# Machine-learning estimates for real and hypothetical materials

compound; symmetry; method; effective mass of electrons [m_e]
MnS₂O₈; P1, no. 1; ML-r2SCAN+U; 8.1
Mg8Zn(BO3)6; R-3; ML-DFT-r2SCAN; 0.52
WKRbO₄; P2₁/m, no. 11; ML-DFT-r2SCAN; 0.67
AuGaSiO5; P21/c; ML-DFT-r2SCAN; 3.8